ML-r2SCAN shifted to the HSE06 gap predicts that CuInGe4S8 (C2, no. 5) has a long-wavelength index of refraction of 2.64.